According to ML-r2SCAN+rVV10, glassy C4H (mass density 1.526 g cm⁻³) (remark: a learned potential made the glass) has a formation energy per atom (E_form) of 0.39 eV per atom.
According to ML-r2SCAN+rVV10, glassy Ba0.58Sc0.27Al0.15O1.21 (remark: a learned potential made the glass) has a formation energy per atom (E_form) of -3.26 eV per atom.
At the ML-r2SCAN+rVV10 level, glassy W0.45La0.41Sc0.14O2.17 (remark: a learned potential made the glass) shows a formation energy per atom (E_form) of -3.03 eV per atom.
According to ML-r2SCAN+rVV10, amorphous Sb17Ge21Te62 (remark: a learned potential made the glass) has a formation energy per atom (E_form) of 0.04 eV per atom.
At the ML-r2SCAN+rVV10 level, glassy Si0.05B0.3N0.3O0.35 (mass density 1.649 g cm⁻³) (remark: a learned potential made the glass) shows a formation energy per atom (E_form) of -1.50 eV per atom.
At the ML-r2SCAN+rVV10 level, glassy Si0.61K0.24P0.15O1.71 (remark: a learned potential made the glass) shows a formation energy per atom (E_form) of -2.78 eV per atom.
At the ML-r2SCAN level, glassy Fe0.31Si0.61B0.08 (remark: a learned potential made the glass) shows a formation energy per atom (E_form) of 0.06 eV per atom.
At the ML-r2SCAN+rVV10 level, amorphous Mg73Sn27 oxide (remark: a learned potential made the glass) shows a formation energy per atom (E_form) of -2.47 eV per atom.
At the ML-r2SCAN+rVV10 level, glassy Sn0.59Te0.41 (remark: a learned potential made the glass) shows a formation energy per atom (E_form) of -0.03 eV per atom.
According to ML-r2SCAN, melt-quenched amorphous Ta0.52Ni0.33P0.15 (remark: a learned potential made the glass) has a formation energy per atom (E_form) of -0.30 eV per atom.
At the ML-r2SCAN+rVV10 level, glassy Al0.71Hf0.15Zr0.14O1.65 (remark: a learned potential made the glass) shows a formation energy per atom (E_form) of -3.37 eV per atom.
According to ML-r2SCAN+rVV10, glassy GaInOx (Ga:In = 56:44) (remark: a learned potential made the glass) has a formation energy per atom (E_form) of -1.91 eV per atom.